ML-r2SCAN+rVV10 and r2SCAN predicts that Ga$_{4}$Ca$_{6}$B$_{2}$Se$_{5}$S$_{10}$ in Fmm2 has a k²_max (thickness-shear mode) of 3 %.
ML-r2SCAN+rVV10 and r2SCAN gives Mg4TeSeO2 in I-42m a k²_max (thickness-shear mode) of 6 %.
ML-r2SCAN meta-GGA predicts that EuBaAsO$_{5}$ in P3$_{1}$21 has a k²_max (thickness-shear mode) of 1 %.
ML-r2SCAN meta-GGA gives AlGaZn$_{3}$Se$_{6}$ in R3 a k²_max (thickness-shear mode) of 0 %.
ML-r2SCAN+rVV10 and r2SCAN predicts that KTlSnHgS4 in I-42m has a k²_max (thickness-shear mode) of 5 %.
ML-r2SCAN+rVV10 and r2SCAN gives GaBiSnS$_{4}$ in P2$_{1}$ a k²_max (thickness-shear mode) of 2 %.
ML-r2SCAN meta-GGA predicts that Mg2BaSeS2 in Cmc21 has a k²_max (thickness-shear mode) of 6 %.
ML-r2SCAN and PBEsol+U gives MnLa$_{4}$OSe$_{6}$ in P6$_{3}$mc a k²_max (thickness-shear mode) of 3 %.